Estimated by a model fitted to DFT

## CdCl2 (0001) with an YB4 (110) overlayer
ML-r²SCAN+rVV10 results
remark: this method failed a lab check: work of separation
ideal work of separation (W_sep): 1.02 J/m^2

## TiRe (100) with a V8N (100) overlayer
ML-r²SCAN+rVV10 results
ideal work of separation (W_sep): 6.29 J/m^2

## Fdd2 Y3Ge5(010) on Fm-3m NiSi2(110)
ML-r²SCAN+rVV10 results
ideal work of separation (W_sep): 1.68 J/m^2

## interface between Sn (100) and PbO (001)
ML-r²SCAN+rVV10 results
remark: this method failed a lab check: a work of adhesion's change between two substrates
separation work: 0.39 J/m^2